Formula & Symmetry & Functional & Surface energy [J m⁻²] \\
\hline
(001) C$_{4}$N$_{4}$S surface & P2$_{1}$2$_{1}$2$_{1}$ & ML-r2SCAN+rVV10 & 0.15 \\